Surrogate-model predictions:

ML-r2SCAN+rVV10 run on Pm-3m FeNi3(111) on I4/mcm Hf2Ge(112) (remark: this method failed a lab check) finished: interfacial work of separation = 3.92 J/m2